Task: estimate the ML-r2SCAN+rVV10 result for the trigonal Ho2O2Se(0001)/orthorhombic MoO3(100) interface (remark: this method failed a lab check).
Answer: work of separation 0.5 J/m^2

Q: What does ML-r2SCAN+rVV10 give for the cubic PtAl(110)/cubic MgS(100) interface, fit 2 (remark: this method failed a lab check)?
A: The work of separation is 0.9 J/m^2.

Task: estimate the ML-r2SCAN+rVV10 result for the hexagonal SrCuAs(0001)/Cu2AlO3(010) (Cc) interface (remark: this method failed a lab check).
Answer: work of separation 1.9 J/m^2

Q: What does ML-r2SCAN+rVV10 give for Cmc21 Cs2Se3(110) on R-3m CdCN2(01-12) (remark: this method failed a lab check)?
A: The work of separation is 0.3 J/m^2.